Predictions of a model fitted to DFT for materials that may not exist (not first-principles results).

Formula	Space group	Functional	E_ads(N) from RPBE [eV]
(110)-oriented tetragonal Au1 Cu1 Zr1 surface	#107	ML-RPBE	-0.75